Estimated by a model fitted to DFT

{"compound": "film of V(110) on Na2O(110)", "method": "ML-predicted r²SCAN+rVV10", "remark": "this method failed a lab check: a work of adhesion's change between two substrates", "work of separation [J m⁻²]": 1.77}
{"compound": "P-62m Pd2Ge(11-21) on P42/mnm CoF2(101)", "method": "ML-predicted r²SCAN+rVV10", "remark": "this method failed a lab check: work of separation", "work of separation [J m⁻²]": 0.76}